Approximate values from a learned model:

When Sr0.5Ca0.5SnO3/BaTi0.75Ge0.25O3 on NaTaO3(001) is calculated with an ML model of a dielectric-dependent hybrid + spin-orbit coupling (remark: this method failed a lab check), the E_c(BaTi0.75Ge0.25O3) - E_c(Sr0.5Ca0.5SnO3) is -0.7 eV. When the PbTiO3/CaZrO3 heterojunction, strained to AgNbO3 (001) is calculated with an ML model of a dielectric-dependent hybrid + spin-orbit coupling (remark: this method failed a lab check), the E_c(CaZrO3) - E_c(PbTiO3) is 2.3 eV. We ran an ML model of a dielectric-dependent hybrid + spin-orbit coupling on the β-Al1.25In0.25Ga0.5O3/β-In0.25Al0.75GaO3 heterojunction, strained to β-Al1.25In0.5Ga0.25O3 (−201) (remark: this method failed a lab check) and found that its E_c(β-Al0.75In0.25GaO3) - E_c(β-Al1.25In0.25Ga0.5O3) is -0.2 eV. We ran an ML model of a dielectric-dependent hybrid + spin-orbit coupling on the NaTaO3/BiSc0.75Al0.25O3 heterojunction, strained to LaScO3 (001) (remark: this method failed a lab check) and found that its E_c(BiAl0.25Sc0.75O3) - E_c(NaTaO3) is 0.1 eV. When the LaYO3/PbTiO3 heterojunction, strained to BaSn0.5Ti0.5O3 (001) is calculated with an ML model of a dielectric-dependent hybrid + spin-orbit coupling (remark: this method failed a lab check), the E_c(PbTiO3) - E_c(LaYO3) is -3.4 eV. We ran an ML model of a dielectric-dependent hybrid + spin-orbit coupling on the KTaO3/PbTi0.5Sn0.5O3 heterojunction, strained to SrZr0.25Ti0.75O3 (001) (remark: this method failed a lab check) and found that its E_c(PbSn0.5Ti0.5O3) - E_c(KTaO3) is 0.3 eV. When the β-Ga0.5Al1.5O3/β-Ga0.75Al1.25O3 heterojunction, strained to β-AlIn0.5Ga0.5O3 (010) is calculated with an ML model of a dielectric-dependent hybrid + spin-orbit coupling (remark: this method failed a lab check), the E_c(β-Al1.25Ga0.75O3) - E_c(β-Al1.5Ga0.5O3) is -0.2 eV. We ran an ML model of a dielectric-dependent hybrid + spin-orbit coupling on the PbHfO3/SrTi0.75Sn0.25O3 heterojunction, strained to PbHfO3 (001) (remark: this method failed a lab check) and found that its E_c(SrSn0.25Ti0.75O3) - E_c(PbHfO3) is -0.7 eV. When the SrSnO3/SrHf0.25Zr0.75O3 heterojunction, strained to SrHfO3 (001) is calculated with an ML model of a dielectric-dependent hybrid + spin-orbit coupling (remark: this method failed a lab check), the E_c(SrZr0.75Hf0.25O3) - E_c(SrSnO3) is 2.0 eV. We ran an ML model of a dielectric-dependent hybrid + spin-orbit coupling on the β-AlGaO3/β-Ga1.75In0.25O3 heterojunction, strained to β-Al0.25In0.25Ga1.5O3 (001) (remark: this method failed a lab check) and found that its E_c(β-In0.25Ga1.75O3) - E_c(β-AlGaO3) is -1.0 eV. We ran an ML model of a dielectric-dependent hybrid + spin-orbit coupling on the β-Ga2O3/β-Ga0.5Al1.5O3 heterojunction, strained to β-Al0.25Ga1.75O3 (−201) (remark: this method failed a lab check) and found that its E_c(β-Al1.5Ga0.5O3) - E_c(β-Ga2O3) is 1.2 eV. When the β-AlGaO3/β-Ga2O3 heterojunction, strained to β-Al1.5In0.25Ga0.25O3 (010) is calculated with an ML model of a dielectric-dependent hybrid + spin-orbit coupling (remark: this method failed a lab check), the E_c(β-Ga2O3) - E_c(β-AlGaO3) is -1.1 eV. When the PbTi0.75Zr0.25O3/KNbO3 heterojunction, strained to PbZr0.25Ti0.75O3 (001) is calculated with an ML model of a dielectric-dependent hybrid + spin-orbit coupling (remark: this method failed a lab check), the E_c(KNbO3) - E_c(PbZr0.25Ti0.75O3) is -0.5 eV. When the LaSc0.5Al0.5O3/PbTi0.5Hf0.5O3 heterojunction, strained to LSAT (001) is calculated with an ML model of a dielectric-dependent hybrid + spin-orbit coupling (remark: this method failed a lab check), the E_c(PbHf0.5Ti0.5O3) - E_c(LaAl0.5Sc0.5O3) is -2.2 eV. We ran an ML model of a dielectric-dependent hybrid + spin-orbit coupling on the CaZrO3/Ba0.5Sr0.5Sn0.75Ge0.25O3 heterojunction, strained to BaTiO3 (001) (remark: this method failed a lab check) and found that its E_c(Ba0.5Sr0.5Sn0.75Ge0.25O3) - E_c(CaZrO3) is -3.0 eV. We ran an ML model of a dielectric-dependent hybrid + spin-orbit coupling on the NaSb0.25Nb0.75O3/CaGe0.25Ti0.75O3 heterojunction, strained to LaInO3 (001) (remark: this method failed a lab check) and found that its E_c(CaTi0.75Ge0.25O3) - E_c(NaNb0.75Sb0.25O3) is 0.4 eV.